{"formula": "orthorhombic KB3Se5", "sg": "Pna2_1, orthorhombic", "case": "Vac_{B} center, in the growth that favours it most", "xc": "ML-r2SCAN+rVV10 with HSE06 band edges", "remark": "further charges may be stable", "formation energy ΔEf with the Fermi level at the center of the bandgap [eV]": 0.95}
{"formula": "amorphous Pb56Bi35Ni9 oxide", "xc": "ML-r2SCAN with HSE06's shift", "remark": "a learned potential made the glass; this method failed a lab check", "estimated Tauc band gap [eV]": 2.73}
{"formula": "glassy Ni44Co25Ta8B23", "xc": "ML-r²SCAN", "remark": "a learned potential made the glass; the modulus is about 15% above a fully relaxed glass's", "elastic modulus (E) [GPa]": 164}
{"formula": "Fddd BaAu2P4(001) on I4mm BaSrTi2O6(100) [perovskite (110)], fit 2", "xc": "ML-r2SCAN+rVV10 with HSE06 band edges", "band offset VBM(film) − VBM(substrate) [eV]": 2.82}
{"formula": "monoclinic InCuGe2P4", "sg": "Pc, monoclinic", "case": "temperature: 300", "xc": "ML-r2SCAN+rVV10", "isotopically pure average lattice thermal conductivity at 300 K (r2SCAN, BTE) [W m-1 K-1]": 26.3}
{"formula": "(Al2O3)0.366(Ta2O5)0.26(BaO)0.374 glass", "xc": "ML-r²SCAN", "remark": "a learned potential made the glass", "DC dielectric constant": 12.0}
{"formula": "Zn2Sc2InO2", "sg": "I4/mmm", "case": "(001) surface", "xc": "ML-r²SCAN", "surface formation energy [J/m^2]": 0.70}
{"formula": "trigonal In4Au", "sg": "P3_121, trigonal", "case": "Au_In–In_Au double antisite, charge: 0", "xc": "ML-r²SCAN", "formation energy of a pair of neighbouring anti-site defects [eV]": 0.47}
{"formula": "orthorhombic NiSi3P4", "sg": "Pmc2_1, orthorhombic", "xc": "ML-r²SCAN", "isotopically pure average lattice thermal conductivity at 300 K (r2SCAN, BTE) [W m-1 K-1]": 33}
{"formula": "orthorhombic In2SrTe2Se2", "sg": "F222, orthorhombic", "xc": "ML-r2SCAN+rVV10", "CBM effective mass [m0]": 0.32}
{"formula": "alpha-chromium", "case": "Ga as a dilute alloying solute", "xc": "ML-r²SCAN", "impurity solution energy relative to its pure element [eV]": -0.15}
{"formula": "BaGe3O2", "sg": "P6/mmm", "xc": "ML-r²SCAN", "shear modulus [GPa]": 32.9}
{"formula": "SrTe2", "sg": "I4/mcm", "xc": "ML-r²SCAN", "high-frequency dielectric constant": 7.98}
{"formula": "tetragonal cerium oxytelluride", "sg": "I4/mmm, tetragonal", "case": "O_{Te} center, in the growth that favours it most", "xc": "ML-r2SCAN with HSE06 band edges", "remark": "further charges may be stable", "formation energy ΔEf with the Fermi level at the center of the bandgap [eV]": 1.62}
{"formula": "monoclinic PbHg3I2Cl2O7", "sg": "P2_1, monoclinic", "xc": "ML-r2SCAN+rVV10", "remark": "without LO-TO splitting", "highest Γ-point phonon frequency [cm^-1]": 759}
{"formula": "interface of CaSn0.75Zr0.25O3 with BaSnO3, pseudomorphic on KTaO3(001)", "xc": "an ML model of a dielectric-dependent hybrid with spin–orbit coupling", "remark": "this method failed a lab check", "band offset VBM(first layer) − VBM(second layer) [eV]": -0.09}
{"formula": "α-GaGeTe(0001) covered by hexagonal LaSeF(10-10)", "xc": "ML-r2SCAN+rVV10 with HSE06 band edges", "band offset VBM(film) − VBM(substrate) [eV]": -0.72}
{"formula": "triclinic MgCaSr2Ge2S8", "sg": "P-1, triclinic", "xc": "ML-r2SCAN and r2SCAN+rVV10", "high-frequency dielectric constant": 4.89}
{"formula": "amorphous Ga15Si5Se80", "xc": "ML-HSE", "remark": "a learned potential made the glass", "estimated bandgap energy with band tails omitted [eV]": 1.95}
{"formula": "FePSe", "sg": "P21/c", "case": "(010) surface, from the bulk band edges", "xc": "ML-r²SCAN", "ionization potential [eV]": 5.26}
{"formula": "Si22As24Se54 glass", "xc": "ML-r2SCAN+rVV10", "remark": "a learned potential made the glass", "elastic modulus (E) [GPa]": 14.3}
{"formula": "crystalline V3Ru on amorphous Al2O3", "xc": "ML-r²SCAN", "remark": "a learned potential made the glass; this method failed a lab check", "effective work function [eV]": 4.13}
{"formula": "a-SiO2/a-HfO2 interface with Al–Ra oxide interlayer (cation ratio 75:25)", "xc": "ML-r²SCAN", "remark": "a learned potential made the glass; this method failed a lab check; the HfO2 is largely crystalline", "shift in threshold voltage [V]": -0.332}
{"formula": "triclinic MoCuS2", "sg": "P1, triclinic", "xc": "ML-r2SCAN+rVV10", "formation energy from the elements [eV atom⁻¹]": -0.64}
{"formula": "rhombohedral AlSiTe (11-20) surface", "sg": "R-3m, rhombohedral", "xc": "ML-r²SCAN", "ionization potential [eV]": 5.17}
{"formula": "W alloyed with Nb (T = 450 K)", "xc": "ML-r²SCAN", "Gibbs energy of GB segregation [eV]": -0.37}
{"formula": "orthorhombic GaLi3P2", "sg": "Cmce, orthorhombic", "case": "at 300 K", "xc": "ML-r²SCAN", "kL (no isotope scattering) [W m-1 K-1]": 2.99}
{"formula": "I4/mmm Sr3Ti2O7(001) on I41/amd In2S3(001)", "xc": "ML-r2SCAN+rVV10", "remark": "this method failed a lab check", "work per unit area to separate the interface into two free surfaces [J/m^2]": 0.99}
{"formula": "interface of PbTiO3 with KSb0.75Nb0.25O3, pseudomorphic on KNbO3(001)", "xc": "an ML model of a dielectric-dependent hybrid with spin–orbit coupling", "remark": "this method failed a lab check", "band offset CBM(second layer) − CBM(first layer) [eV]": -0.93}
{"formula": "BeSiP2", "sg": "C222", "case": "(101) surface", "xc": "ML-r²SCAN", "ionization potential [eV]": 5.61}
{"formula": "rhombohedral HfScSiRh3", "sg": "R-3m, rhombohedral", "xc": "ML-r²SCAN", "incompressibility [GPa]": 197}
{"formula": "Pt3Sn(111)/spinel-structured ZnGa2O4(001)", "xc": "ML-r2SCAN+rVV10", "remark": "this method failed a lab check", "reversible work per unit area to separate the interface into two free surfaces [J/m^2]": 1.23}